Estimates from a network trained on simulations for real and hypothetical materials:

Compound & Space group & System & Method & Electron work function [eV] \\
\hline
monoclinic Ga2V2N3 & C2/m & (20-1) face & ML-DFT (r2SCAN) & 4.1 \\